Please note that all values here are machine-learned estimates of the indicated method's results, not actual calculations or measurements. Some random noise has been added.

ML-r2SCAN+rVV10 relaxed adhesion energy (work per area to split the interface, minimized over which surface keeps the impurity) for RuO2(110) (rutile structure) covered first with 8.9e14 atoms/cm² of O and then with Ir(001) (remark: this method has passed no lab check, and failed one on pairs that react): 1.0 J/m².
This section concerns the Sb(0001)/TaN-ended ε-TaN-type TaN(11-21) interface after the addition of a sheet density of 1.2e15 O atoms per cm² (remark: not checked against measurements), whose work of separation in ML-r2SCAN is 0.1 J/m2.
In the ML-r2SCAN+rVV10 description of the Pt3Sn(111)/V-ended aluminium diboride-type VB2(0001) interface after the addition of 6.0 B atoms per square nanometre (remark: this method has passed no lab check, and failed one on pairs that react), the relaxed work of separation is about 4.8 J/m2.
The ML-r2SCAN+rVV10 data give the relaxed film-substrate work of separation for the interface between Rh(111) and monoclinic tungsten trioxide-type WO3(010) containing a sheet density of 8.1e14 Mg atoms per cm² (remark: this method failed a lab check: a work of adhesion's change between two substrates) as 2.1 J/m².
Within the ML-r2SCAN+rVV10 approximation, the relaxed film-substrate work of separation for the TiN(001)/V2C(110) (ζ-Fe2N structure) interface after the addition of 1.1e15 atoms/cm² of H (remark: this method has passed no lab check, and failed one on pairs that react) takes the value 1.84 J/m2.
The ML-r2SCAN relaxed work of separation for an overlayer of TiN(001) on FeSi-type CoSi(110) with Mg at an areal density of 1.8 nm^-2 at the buried interface (remark: not checked against measurements) is 0.8 J/m².
ML-r2SCAN+rVV10 puts the relaxed work of separation (impurity left on the energetically preferred surface) for Co(0001) bonded to YOF(0001) (rhombohedral oxyfluoride structure) with F at a coverage of 3/4 ML in between (remark: this method failed a lab check: a work of adhesion's change between two substrates) at 0.5 J/m2.
In this work, the film-substrate work of separation (including relaxation, with the impurity remaining on the surface where it is more stable) for Ru(0001) deposited over a sheet density of 5.0e14 Cl atoms per cm² on B-ended aluminium diboride-type HfB2(0001) (remark: this method has passed no lab check, and failed one on pairs that react) at the ML-r2SCAN+rVV10 level is 0.5 J/m².
The work of separation after relaxation obtained with ML-r2SCAN for Mo-ended Mo3Si(110) (A15 structure) coated with TiN(001), with 7.9 atoms/nm² of N at the boundary (remark: not checked against measurements) is about 1.37 J/m².
The relaxed work of separation (impurity left on the energetically preferred surface) that ML-r2SCAN+rVV10 assigns to the interface between Pd(111) and ZrO2(001) (tetragonal zirconia structure) containing 1.0e15 atoms/cm² of O (remark: this method failed a lab check: a work of adhesion's change between two substrates) is 1.1 J/m2.
The ML-r2SCAN+rVV10 relaxed work of separation for the Ag(111)/Ta-ended TaN(0001) (ε-TaN structure) stack with a sheet density of 3.2e14 Mn atoms per cm² between the layers (remark: this method has passed no lab check, and failed one on pairs that react) is 3.2 J/m2.
Result for the Ta(110)/TiAl-ended antiperovskite-type Ti3AlN(001) stack with 5.9 atoms/nm² of F between the layers (remark: not checked against measurements), ML-r2SCAN level, relaxed separation work: 1.8 J/m2.
ML-r2SCAN+rVV10 puts the work of separation (relaxed, with the impurity staying on whichever surface gives the lower energy) for the Pd(111)-on-wolframite-type ZnWO4(010) interface carrying Cl at an areal density of 4.4 nm^-2 (remark: this method failed a lab check: a work of adhesion's change between two substrates) at 0.41 J/m2.
For Cu(111) on Al2O3(11-20) (corundum structure) with 11.2 H atoms per square nanometre where the two meet (remark: this method failed a lab check: a work of adhesion's change between two substrates), ML-r2SCAN+rVV10 gives the relaxed separation work as 0.8 J/m².
Using ML-r2SCAN+rVV10, we find that the relaxed interfacial work of separation for Au(111)/corundum-type Ga2O3(11-20) with 13.0 N atoms per square nanometre between film and substrate (remark: this method failed a lab check: a work of adhesion's change between two substrates) is 0.5 J/m².
